Neural-network predictions for known or invented materials (not calculations).

| crystal | symmetry | case | functional | work function Φ [eV] |
|---|---|---|---|---|
| Sc5Hf5Sn6 | Amm2 | (113) surface | ML-r2SCAN meta-GGA | 3.96 |
| TlTi2CO2(10-13) | P63/mmc | - | ML-DFT (PBEsol) | 3.61 |